The room-temperature ML-estimated ionization potential of H₆PtCNCl₃ comes to 6.9 eV.
The room-temperature ML-estimated ionization potential of OBr₂ comes to 7.0 eV.